Crystal	Method	Result
Rb3AuO(110)/Bi2O3(010) heterostructure	ML-r²SCAN+rVV10 with HSE06 band edges	conduction band discontinuity ΔE_c (positive if higher in Rb3AuO) -0.43 eV
hexagonal GaN(10-10)/RuSe2(100) heterostructure	ML-r²SCAN+rVV10 with HSE06 band edges	conduction band discontinuity ΔE_c (positive if higher in GaN) 1.43 eV
BaPdS2(010)/Ge(110) heterostructure, coincidence cell 3	ML-r²SCAN+rVV10 with HSE06 band edges	conduction band discontinuity ΔE_c (positive if higher in BaPdS2) -0.72 eV
Al2TiO5(010)/RuAl2(111) heterostructure	ML-r²SCAN+rVV10 with HSE06 band edges	conduction band discontinuity ΔE_c (positive if higher in Al2TiO5) -0.15 eV